Calculated results with some random noise added

{"formula": "monoclinic HfO2", "sg": "P21/c", "case": "substitutional Mg on the Hf sublattice next to an extra, interstitial H atom", "xc": "approximate HSE06", "remark": "the host may rearrange around Mg_Hf–H_i(+1)", "energy lowering upon pairing, Mg_Hf(0) + H_i(+1) → Mg_Hf–H_i(+1) [eV]": 0.67}
{"formula": "3C-SiC", "case": "vacancy-assisted As on Si sites (with V_Si) with charge +1", "xc": "approximate HSE06", "remark": "In r2SCAN the search met a form with two or more host atoms on other elements' sites, 2.7 eV under the path's top; The program warned of excitonic_instability at the lowest form or on the highest hop, so an electronic state may not be the lowest; At the highest saddle the closed shell isn't the lowest electronic state; If the spin changes on the way, to 2 unpaired electrons, the barrier in r2SCAN could be as low as 5.59 eV; If the spin changes on the way, to 2 unpaired electrons, the barrier in HSE06 could be as low as 6.25 eV", "migration barrier (in all three dimensions) [eV]": 7.49}